Calculated results with some random noise added

- hafnium dioxide in Pca2₁, As hopping between interstitial positions, polar orthorhombic, -1 charge state: approximate DFT-HSE06 energy barrier for migration along [1 0 0] 0.61 eV
- diamond cubic elemental silicon in Fd3̄m, (Bi_Si + Ga_Si) complex: approximate DFT-HSE06 binding energy (EF at the VBM, isolated defects minus complex) 0.88 eV